ML estimates for possibly hypothetical materials (not first-principles results)

With ML-r2SCAN+rVV10 and r2SCAN, we obtain for BeMg2SeO2 (Cmc21) a highest longitudinal piezoelectric coefficient g of 98 mV m/N.